Estimates for ideal, clean interfaces

Crystal, Method, Remark, Result
CaH₂(011) covered by hexagonal NbN(10-10), ML-predicted r²SCAN+rVV10, this method failed a lab check: work of separation, work of separation per unit area 1.55 J/m2
Fe(111) covered by V₃Sb(111), ML-predicted r²SCAN+rVV10, -, work of separation per unit area 5.41 J/m2
ZnSe(100) covered by Cs₂O(10-14), ML-predicted r²SCAN+rVV10, -, work of separation per unit area 1.02 J/m2
C2/m TaAs2(20-1) on I-4 Ni3P(110), ML-predicted r²SCAN+rVV10, -, work of separation per unit area 2.07 J/m2
LaZn(110) covered by TbMg(100), ML-predicted r²SCAN+rVV10, -, work of separation per unit area 2.01 J/m2
AgI(110) covered by Lu(10-10), ML-predicted r²SCAN+rVV10, this method failed a lab check: work of separation, work of separation per unit area 1.91 J/m2
Cs₂HgO₂(001) covered by Ti₃SiC₂(10-12), ML-predicted r²SCAN+rVV10, this method failed a lab check: work of separation, work of separation per unit area 1.19 J/m2
Zr(0001) on top of MoO₂(−101), ML-predicted r²SCAN+rVV10, "this method has passed no lab check, and failed one on pairs that react", interface separation energy 3.96 J/m2
Pbam Ru5Si3(110) on P63/mmc Sm(0001), ML-predicted r²SCAN+rVV10, -, work of separation per unit area 3.99 J/m2
LaPb₃(100) covered by Ti₆Ge₅(110), ML-predicted r²SCAN+rVV10, -, work of separation per unit area 1.82 J/m2
NiSi₂(111) covered by MoP₂(111), ML-predicted r²SCAN+rVV10, -, work of separation per unit area 1.95 J/m2
Zr(0001) on KBr(110) (rock salt structure), ML-predicted r²SCAN+rVV10, this method failed a lab check: a work of adhesion's change between two substrates, interface separation energy 0.73 J/m2
P-3m1 TiTe2(0001) on P63/mmc Ru(0001), ML-predicted r²SCAN+rVV10, -, work of separation per unit area 1.76 J/m2
PbTe(100) covered by Ba₄As₂O(001), ML-predicted r²SCAN+rVV10, -, work of separation per unit area 0.75 J/m2
Ca₂SnO₄(010) covered by Li₂S(110), ML-predicted r²SCAN+rVV10, -, work of separation per unit area 1.51 J/m2
Rh(111) on top of VSi₂(11−21), ML-predicted r²SCAN+rVV10, "this method has passed no lab check, and failed one on pairs that react", interface separation energy 5.14 J/m2